Learned estimates of DFT results (not simulated directly).

Calculations on the Al_S defect in orthorhombic Al2NiS3 (space group Cmc21, orthorhombic) (under the most favorable growth conditions for the defect) with ML-r2SCAN+rVV10 with HSE06 band edges (remark: further charges may be stable) yield a formation energy with Fermi level at valence band top (charge +2) of 3.1 eV.
Calculations on the N_O defect in monoclinic Ba2NiO6Th (space group C2/m, monoclinic) (under the most favorable growth conditions for the defect) with ML-r2SCAN with HSE06 band edges (remark: further charges may be stable) yield a formation energy with Fermi level at valence band top (charge +2) of 1.4 eV.
With ML-r2SCAN with HSE06 band edges, we obtain for the Y_La defect in monoclinic LaO4Y (space group P21/c, monoclinic) (under the most favorable growth conditions for the defect) (remark: further charges may be stable) a formation energy with Fermi level at valence band top (charge +2) of -0.5 eV.
With ML-r2SCAN+rVV10 with HSE06 band edges, we obtain for the S_Hg defect in orthorhombic ordered Mg0.25Hg0.75S (space group Amm2, orthorhombic) (under the most favorable growth conditions for the defect) (remark: further charges may be stable) a formation energy with Fermi level at valence band top (charge +2) of 0.6 eV.
With ML-r2SCAN with HSE06 band edges, we obtain for the S_Sr defect in cubic ordered SrTe0.125S0.875 (space group F-43m, cubic) (under the most favorable growth conditions for the defect) (remark: further charges may be stable) a formation energy with Fermi level at valence band top (charge +2) of 1.8 eV.
With ML-r2SCAN+rVV10 with HSE06 band edges, we obtain for La on Y's site in BiYTe3 (space group R3m) (in the growth that favours it most) (remark: further charges may be stable) a formation energy with Fermi level at valence band top (charge +2) of 1.3 eV.
Calculations on the N_O defect in tetragonal LiO4ScTi (space group P4122, tetragonal) (under the most favorable growth conditions for the defect) with ML-r2SCAN with HSE06 band edges (remark: further charges may be stable) yield a formation energy with Fermi level at valence band top (charge +2) of -0.9 eV.
With ML-r2SCAN with HSE06 band edges, we obtain for Cr on Be's site in BeSiAsSb (space group I212121) (in the growth that favours it most) (remark: further charges may be stable) a formation energy with Fermi level at valence band top (charge +2) of 1.6 eV.
With ML-r2SCAN with HSE06 band edges, we obtain for the Ta_Y defect in cubic Cd2O6TaY (space group Fm-3m, cubic) (under the most favorable growth conditions for the defect) (remark: further charges may be stable) a formation energy with Fermi level at valence band top (charge +2) of -5.7 eV.
With ML-r2SCAN with HSE06 band edges, we obtain for the Ba_Sr defect in orthorhombic Ba2O3Sr (space group Immm, orthorhombic) (under the most favorable growth conditions for the defect) (remark: further charges may be stable) a formation energy with Fermi level at valence band top (charge +2) of 0.8 eV.
Calculations on the As_i defect in tetragonal ordered AlSb0.5As0.5 (space group P-4m2, tetragonal) (under the most favorable growth conditions for the defect) with ML-r2SCAN+rVV10 with HSE06 band edges (remark: further charges may be stable) yield a formation energy with Fermi level at valence band top (charge +2) of 3.2 eV.
With ML-r2SCAN with HSE06 band edges, we obtain for the S_i defect in cubic Al2S4Sn (space group Fd-3m, cubic) (under the most favorable growth conditions for the defect) (remark: further charges may be stable) a formation energy with Fermi level at valence band top (charge +2) of 1.0 eV.
Calculations on vanadium at the In position in orthorhombic InS3Sb (space group Pnma, orthorhombic) (under the most favorable growth conditions for the defect) with ML-r2SCAN+rVV10 with HSE06 band edges (remark: further charges may be stable) yield a formation energy with Fermi level at valence band top (charge +2) of -0.9 eV.
With ML-r2SCAN+rVV10 with HSE06 band edges, we obtain for the Al_Sn defect in tetragonal Se4SnZn2 (space group I-4, tetragonal) (under the most favorable growth conditions for the defect) (remark: further charges may be stable) a formation energy with Fermi level at valence band top (charge +2) of 1.5 eV.
Calculations on the V_Te defect in monoclinic Al2STe2 (space group Cc, monoclinic) (under the most favorable growth conditions for the defect) with ML-r2SCAN+rVV10 with HSE06 band edges (remark: further charges may be stable) yield a formation energy with Fermi level at valence band top (charge +2) of 0.6 eV.
Calculations on Zn on Y's site in Y3ONS2 (space group C2/m) (in the growth that favours it most) with ML-r2SCAN with HSE06 band edges (remark: further charges may be stable) yield a formation energy with Fermi level at valence band top (charge +2) of 1.9 eV.